Output of a DFT surrogate for known or invented materials (not first-principles results).

Calculations on triclinic V5ZnTe10 [No. 2] with ML-r2SCAN+rVV10 yield a spin polarization of the current of 0 %.
Calculations on hexagonal Rh2Co [No. 194] with ML-r2SCAN yield a spin polarization of the current of -5 %.
Calculations on V7Sn3N2 [Cmmm] with ML-r2SCAN yield a spin polarization of the current of -7 %.
With ML-r2SCAN, we obtain for orthorhombic ordered Mn4In0.5Ga0.5Se4S4 [No. 35] a spin polarization of the current of 100 %.
With ML-r2SCAN, we obtain for hexagonal Nb4NiTe8 [No. 194] a spin polarization of the current of 2 %.
Calculations on orthorhombic Mg3Zn6Ni8B2Ru4 [No. 44] with ML-r2SCAN yield a spin polarization of the current of 18 %.
Calculations on tetragonal MgCoFe4 [No. 123] with ML-r2SCAN yield a spin polarization of the current of 74 %.
With ML-r2SCAN, we obtain for hexagonal Bi3MnSr [No. 194] a spin polarization of the current of 15 %.
Calculations on tetragonal ordered Ba0.5Ca0.5RhMo [No. 99] with ML-r2SCAN+rVV10 yield a spin polarization of the current of -1 %.
With ML-r2SCAN+U, we obtain for tetragonal CuTeCr2O6 [No. 123] a spin polarization of the current of 82 %.
With ML-r2SCAN, we obtain for tetragonal Pd2Ir2Co [No. 139] a spin polarization of the current of -2 %.
Calculations on tetragonal Sn3Ru4Nb [No. 139] with ML-r2SCAN yield a spin polarization of the current of 40 %.
Calculations on monoclinic Y8Zr3FeSi10Os3 [No. 11] with ML-r2SCAN yield a spin polarization of the current of 6 %.
With ML-r2SCAN+rVV10, we obtain for rhombohedral MnSiTe3 [No. 148] a spin polarization of the current of 100 %.
With ML-r2SCAN, we obtain for rhombohedral BaNi8Ce3 [No. 160] a spin polarization of the current of -20 %.
With ML-r2SCAN, we obtain for Cr2RhPt2 [P4/nmm] a spin polarization of the current of 9 %.
Calculations on TiMnAs [P63/mmc] with ML-r2SCAN yield a spin polarization of the current of -19 %.
With ML-r2SCAN, we obtain for orthorhombic CoCrP2 [No. 59] a spin polarization of the current of 9 %.
Calculations on orthorhombic CuDyGe2 [No. 65] with ML-r2SCAN (remark: 4f moments left out) yield a spin polarization of the current of 7 %.
With ML-r2SCAN, we obtain for In3Fe3Si8Ni8Ru2 [Cm] a spin polarization of the current of 23 %.
Calculations on La6Ga9Ir7Ru7Pt4 [Imm2] with ML-r2SCAN yield a spin polarization of the current of 9 %.
With ML-r2SCAN, we obtain for GdZnRh [P63/mmc] a spin polarization of the current of -3 %.
Calculations on tetragonal AgEuSeF [No. 129] with ML-r2SCAN yield a spin polarization of the current of 64 %.
With ML-r2SCAN, we obtain for orthorhombic Fe2Mn3S5 [No. 59] a spin polarization of the current of 15 %.
Calculations on hexagonal SnCo2Sc [No. 194] with ML-r2SCAN yield a spin polarization of the current of 44 %.
With ML-r2SCAN, we obtain for monoclinic RuLa2Ge [No. 11] a spin polarization of the current of 3 %.
Calculations on hexagonal OsNi3Nb2Zr5Mg [No. 194] with ML-r2SCAN yield a spin polarization of the current of 2 %.
Calculations on LaRhIrCu [R3m] with ML-r2SCAN yield a spin polarization of the current of 10 %.
With ML-r2SCAN, we obtain for orthorhombic Pu2FeEuN4 [No. 63] a spin polarization of the current of 94 %.
Calculations on tetragonal Ba5CoCr [No. 123] with ML-r2SCAN yield a spin polarization of the current of 4 %.
With ML-r2SCAN, we obtain for monoclinic Co4Fe3Ni2 [No. 12] a spin polarization of the current of 77 %.
With ML-r2SCAN, we obtain for cubic GaPtV2 [No. 216] a spin polarization of the current of -14 %.